Machine-learning estimates, not calculations

{"formula": "Fe (110) [Im3̄m] grown on BN (100) [F4̄3m]", "xc": "surrogate r2SCAN+rVV10", "remark": "this method failed a lab check: work of separation", "work of separation [J/m²]": 3.5}
{"formula": "Ti (101̄0) [P6₃/mmc] grown on Co₂Si (001) [Pnma]", "xc": "surrogate r2SCAN+rVV10", "work of separation [J/m²]": 5}
{"formula": "Ta₃B₂ (111) [P4/mbm] grown on HfN (100) [Fm3̄m]", "xc": "surrogate r2SCAN+rVV10", "work of separation [J/m²]": 2.9}
{"formula": "Sn (100) on a N-terminated Ta₂N (112̄1) substrate", "xc": "surrogate r2SCAN+rVV10", "remark": "this method has passed no lab check, and failed one on pairs that react", "work of separation [J/m²]": 1.1}
{"formula": "CaMoO₄ (001) [I4₁/a] grown on Ba₄Sb₂O (001) [I4/mmm]", "xc": "surrogate r2SCAN+rVV10", "work of separation [J/m²]": 0.7}
{"formula": "Zn₂SnO₄ (001) [Imma] [spinel (100)] grown on ZnTe (100) [F4̄3m]", "xc": "surrogate r2SCAN+rVV10", "work of separation [J/m²]": 1.3}
{"formula": "I4/mmm Pt2Si(101) on Pm-3m HfRu(111)", "xc": "surrogate r2SCAN+rVV10", "work of separation [J/m²]": 3.9}
{"formula": "Sn (100) [I4₁/amd] grown on Zr₅Al₃C (101̄0) [P6₃/mcm]", "xc": "surrogate r2SCAN+rVV10", "work of separation [J/m²]": 2.2}